film of ScAuSn(110) on GdScO$_{3}$(100) / ML-r²SCAN+rVV10 with HSE06 band edges (remark: 4f levels left out) / valence offset (film less substrate): 3.98 eV
monoclinic Ni$_{3}$Mn$_{8}$TeO$_{18}$ (space group #7) / ML-r²SCAN+U / bulk modulus: 164 GPa
Sr4VErO8 (space group P1) / ML-r²SCAN+U / shear modulus: 52 GPa
orthorhombic BaPtB$_{4}$ (space group #63), (100) facet / ML-r²SCAN / work function: 3.04 eV
orthorhombic Ta$_{6}$MnCu$_{5}$ (space group #71) / ML-r²SCAN / predicted band gap: 0.00 eV
hexagonal Na$_{4}$Ta$_{2}$Nb$_{2}$V$_{2}$O$_{13}$ (space group #187), neutral O-site vacancy ($\mathrm{v_{O}}$), O-rich / ML-r²SCAN / defect formation energy: 5.66 eV
orthorhombic CdAlPSe (space group #29), at 300 kelvin / ML-r²SCAN+rVV10 / isotopically pure lattice thermal conductivity: 6.5 W/(m K)
rhombohedral Zr$_{2}$Mo$_{3}$Al (space group #166), (11-26) facet / ML-r²SCAN / work function: 3.84 eV
monoclinic Y$_{2}$MgMoO$_{6}$ (space group #14) / ML-PBEsol+U / static permittivity: 19.4
LaScO$_{3}$(010)–Al(001) interface / ML-r²SCAN+rVV10 (remark: this method failed a lab check) / work of separation: 1.51 J/m²
Y2Ta3Ge4 (space group Pnma) / ML-r²SCAN / plasma frequency: 2.08 eV
trigonal RbKBa$_{2}$As$_{2}$ (space group #164) / ML-r²SCAN+rVV10 / predicted band gap: 0.98 eV
MgS$_{0.4375}$Se$_{0.5625}$/In$_{0.3125}$Al$_{0.6875}$As$_{0.75}$Sb$_{0.25}$ heterostructure, pseudomorphic on GaAs$_{0.25}$Sb$_{0.75}$(001) / ML-HSE06 with spin–orbit coupling (remark: this method failed a lab check) / electron barrier from the first layer into the second: -0.22 eV
triclinic Rb$_{24}$Cr$_{7}$VO$_{28}$ (space group #1) / ML-HSE06 / energy of formation: -1.76 eV per atom
triclinic InSiGeN$_{2}$O$_{10}$ (space group #2) / ML-r²SCAN / electronic permittivity: 2.82
ML BiOBr in contact with Pd(100) / ML-r²SCAN+rVV10 with HSE06 band edges (remark: this method failed a lab check) / electron barrier: -0.23 eV
amorphous Ta50Ti26Mo24 oxide / ML-r²SCAN with HSE06's shift (remark: a learned potential made the glass; this method failed a lab check) / predicted Tauc gap: 4.09 eV
film of tetragonal BaTiO$_{3}$(100) on AlInP$_{2}$(001) [zincblende (100)], coincidence cell 4 / ML-r²SCAN+rVV10 with HSE06 band edges / valence offset (film less substrate): -1.81 eV
β-Al$_{0.75}$Ga$_{1.25}$O$_{3}$/β-Al$_{1.5}$Ga$_{0.5}$O$_{3}$ heterostructure, pseudomorphic on β-Ga$_{2}$O$_{3}$(010) / an ML model of a dielectric-dependent hybrid with spin–orbit coupling (remark: this method failed a lab check) / hole barrier from the first layer into the second: 0.15 eV
In$_{0.3125}$Ga$_{0.6875}$As$_{0.5625}$P$_{0.4375}$/GaAs$_{0.3125}$P$_{0.6875}$ heterostructure, pseudomorphic on In$_{0.125}$Ga$_{0.875}$As(001) / ML-HSE06 with spin–orbit coupling (remark: this method failed a lab check) / electron barrier from the first layer into the second: 0.20 eV
triclinic Tl$_{5}$Cu$_{4}$Y$_{10}$S$_{20}$ (space group #2), (001) facet / ML-r²SCAN+rVV10 / work function: 5.10 eV
Zn$_{0.4375}$Cd$_{0.5}$Mg$_{0.0625}$S$_{0.125}$Te$_{0.875}$/InAs heterostructure, pseudomorphic on Al$_{0.5625}$Ga$_{0.4375}$P(001) / ML-HSE06 with spin–orbit coupling (remark: this method failed a lab check) / hole barrier from the first layer into the second: -0.02 eV
tetragonal Fe$_{2}$Si$_{18}$Ni$_{3}$Mo$_{4}$ (space group #81) / ML-r²SCAN / bulk modulus: 181 GPa
hexagonal HgSe (space group #180) / ML-r²SCAN+rVV10 / mean lattice thermal conductivity with one isotope of each element at 300 K by the Boltzmann equation in r2SCAN: 0.82 W/(m K)